Machine-learning estimates, not calculations

Formula & Symmetry & System & Theory & Remark & Location of ε(+3/+2) above the valence band edge [eV] \\
\hline
wurtzite GaN & P63mc & Si_N-Be_i complex & surrogate HSE06 & shallow levels aren't counted & 0.31 \\